Surrogate-model predictions

At the estimated DFT-HSE06 level, the P-Y pair (P_Hf–Y_Hf) in baddeleyite-type hafnium(IV) oxide shows a binding energy (positive if they attract) (P_Hf(+1) + Y_Hf(0) → P_Hf–Y_Hf(+1)) of 0.72 eV.
At the ML-estimated DFT-HSE06 level, the Li-vacancy pair (Li_Ga–V_Ga) in wurtzite gallium mononitride (P6_3mc, #186) shows a binding energy (positive if they attract) (Li_Ga(0) + v_Ga(+1) → Li_Ga–v_Ga(+1)) of 1.85 eV.
According to ML-predicted DFT-HSE06, the I-vacancy pair (I_O–V_O) in monoclinic zirconium(IV) oxide has a binding energy (positive if they attract) (I_O(-1) + v_O(-1) → I_O–v_O(-2)) of 0.92 eV.
At the ML-predicted DFT-HSE06 level, Mn on Ga's site next to interstitial vanadium (V, which isn't a vacancy) in beta-Ga2O3 (C2/m) shows a binding energy (positive if they attract) (between neutral defects) of 2.07 eV.
At the estimated DFT-HSE06 level, the Cl-Ti pair (Cl_C–Ti_Si) in 4H-carborundum shows a binding energy (positive if they attract) (Fermi level at the valence band's top) of 0.95 eV.